Surrogate-model predictions

estimated DFT-HSE06 predicts that the C(Hf)–Cuᵢ pair in baddeleyite-type hafnium dioxide (remark: shallow levels aren't counted) has a (3+/2+) CTL above the VBM of 0.62 eV.

estimated DFT-HSE06 predicts that the Cl(C)–Zn(C) pair in 4H-silicon carbide [P6₃mc, No. 186] (remark: shallow levels aren't counted) has a (2+/+) CTL above the VBM of 0.71 eV.

ML-DFT-HSE06 predicts that the Ag(Si)–Naᵢ pair in diamond cubic silicon [Fd3̄m, No. 227] (remark: shallow levels aren't counted) has a (0/−) CTL above the VBM of 0.77 eV.

surrogate DFT-HSE06 gives the Ti(Al)–Hᵢ pair in wurtzite aluminum nitride (remark: shallow levels aren't counted) a (2+/0) CTL above the VBM of 2.3 eV.

surrogate DFT-HSE06 gives the Sc(Ga)–Ti(Ga) pair in wurtzite gallium(III) nitride [P6₃mc, No. 186] (remark: shallow levels aren't counted) a (+/0) CTL above the VBM of 2.85 eV.

ML-DFT-HSE06 predicts that the B(Al)–C(O) pair in α-aluminium oxide (remark: shallow levels aren't counted) has a (3+/2+) CTL above the VBM of 2.42 eV.

ML-DFT-HSE06 predicts that Fe on Ga's site next to interstitial Cl in beta-Ga2O3 [C2/m] (remark: shallow levels aren't counted) has a (+/0) CTL above the VBM of 2.54 eV.

surrogate DFT-HSE06 gives the Na(Si)–Va(Si) pair in β-silicon nitride (remark: shallow levels aren't counted) a (4−/5−) CTL above the VBM of 3.48 eV.

ML-predicted DFT-HSE06 gives Sr on Si's site next to Zr on Si's site in α-quartz SiO2 [P3221] (remark: shallow levels aren't counted) a (+/0) CTL above the VBM of 0.97 eV.

ML-predicted DFT-HSE06 predicts that the Ca(Zr)–Lu(Zr) pair in monoclinic HfZrO₄ (HZO) [Pc, No. 7] (ordered alloy phase) (remark: shallow levels aren't counted) has a (0/−) CTL above the VBM of 0.96 eV.

ML-DFT-HSE06 predicts that the Te(O)–Y(Zr) pair in monoclinic zirconium oxide (remark: shallow levels aren't counted) has a (3+/+) CTL above the VBM of 1.38 eV.